Output of a DFT surrogate (not simulated directly).

Crystal, Space group, Theory, Result
In0.3125Ga0.6875As/Si0.78125Ge0.21875 on MgS(110), -, ML-HSE06+SOC, estimated band gap of In0.3125Ga0.6875As 0.83 eV
RbHg(OCN)3, P2/c, ML-DFT (r2SCAN), elastic constant C12 17 GPa